Estimates for ideal, clean interfaces

Pd(111) on SiC(110) (zinc blende structure)
functional: estimated r2SCAN+rVV10
remark: this method failed its lab check
work of separation: 3.8 J/m²

film of FeP₂(010) on B₆O(011̄2)
functional: estimated r2SCAN+rVV10
work of separation: 3.67 J/m²

Pm-3m LaSn3(100) on Cmmm CdUO4(010)
functional: estimated r2SCAN+rVV10
remark: this method failed a lab check: work of separation
work of separation: 1.47 J/m²

FeSi-type RhSi(001) with a Ca(001) overlayer
functional: estimated r2SCAN+rVV10
remark: this method has passed no lab check, and failed one on pairs that react
work of separation: 2.44 J/m²

film of Re(101̄0) on KPrTe₂(101̄4)
functional: estimated r2SCAN+rVV10
remark: this method failed a lab check: work of separation
work of separation: 1.65 J/m²

Pm-3m ScPt(110) on P63/mmc Zr(10-10)
functional: estimated r2SCAN+rVV10
work of separation: 3.04 J/m²

Pm-3m Na3OCl(100) on P63/mmc WSe2(0001)
functional: estimated r2SCAN+rVV10
work of separation: 0.37 J/m²

film of K₂Te(111) on Mg₃Sb₂(0001)
functional: estimated r2SCAN+rVV10
work of separation: 0.68 J/m²

film of Li₂AgSb(110) on NdSF(001)
functional: estimated r2SCAN+rVV10
work of separation: 0.72 J/m²

film of Ir₂P(111) on ZrSiO₄(100)
functional: estimated r2SCAN+rVV10
remark: this method failed a lab check: work of separation
work of separation: 0.92 J/m²

film of Ti₂Se(100) on PtTe₂(0001)
functional: estimated r2SCAN+rVV10
work of separation: 1.72 J/m²

film of TaNi₂(112) on ScAlN₂(010) [wurtzite (10-10)]
functional: estimated r2SCAN+rVV10
remark: this method failed a lab check: work of separation
work of separation: 2.53 J/m²

film of YZn(110) on Cu₂CdSnTe₄(101)
functional: estimated r2SCAN+rVV10
remark: this method failed a lab check: work of separation
work of separation: 2.13 J/m²

P42/mnm IrO2(100) on Fm-3m ThP(100)
functional: estimated r2SCAN+rVV10
work of separation: 3.25 J/m²

Cd(0001) on C-ended WC(0001) (tungsten carbide structure)
functional: estimated r2SCAN+rVV10
remark: this method has passed no lab check, and failed one on pairs that react
work of separation: 2.03 J/m²

film of ZnO(101̄0) on InNbO₄(010)
functional: estimated r2SCAN+rVV10
work of separation: 1.78 J/m²